Estimates for ideal, clean interfaces

estimated r²SCAN+rVV10 predicts that Ru2Si(010) on YB4(100) has a W_sep of 2.99 J/m².
estimated r²SCAN+rVV10 gives TmAu(111) on Ni3P(110) a W_sep of 2.77 J/m².
estimated r²SCAN+rVV10 gives R-3m SrZrN2(10-14) on P-3m1 Sm2O2S(0001) a W_sep of 1.14 J/m².
estimated r²SCAN+rVV10 gives Cu2CdSiS4(110) on ZnFe2O4(111) a W_sep of 0.98 J/m².
estimated r²SCAN+rVV10 gives YB2(10-10) on ZrTe(10-10) a W_sep of 1.72 J/m².
estimated r²SCAN+rVV10 gives Hf(10-10) on InF3(10-14) (remark: this method failed a lab check: work of separation) a W_sep of 4.01 J/m².
estimated r²SCAN+rVV10 predicts that AuSn(10-11) on NdTe(100) has a W_sep of 1.43 J/m².
estimated r²SCAN+rVV10 gives Fm-3m CaS(100) on Cm B4C(010) a W_sep of 1.1 J/m².
estimated r²SCAN+rVV10 predicts that Aea2 Si2CN4(100) on Fm-3m CdO(100) has a W_sep of 1.94 J/m².
estimated r²SCAN+rVV10 gives Nb6C5(11-1) on Ho(10-11) a W_sep of 3.6 J/m².
estimated r²SCAN+rVV10 gives YZn(100) on ZnF2(100) (remark: this method failed a lab check: work of separation) a W_sep of 2.8 J/m².
estimated r²SCAN+rVV10 predicts that Li3As(10-10) on KErS2(10-14) has a W_sep of 0.59 J/m².
estimated r²SCAN+rVV10 predicts that R-3m Y2C(0001) on C2/m CoGe(001) has a W_sep of 3.07 J/m².
estimated r²SCAN+rVV10 predicts that NiGe(111) with a Fe(110) overlayer (remark: this method has passed no lab check, and failed one on pairs that react) has a W_sep of 3.42 J/m².
estimated r²SCAN+rVV10 gives CoSi2(110) on LaCu2(0001) a W_sep of 2.95 J/m².
estimated r²SCAN+rVV10 gives ScAlCO(01-12) on Na2PtO2(011) a W_sep of 1.24 J/m².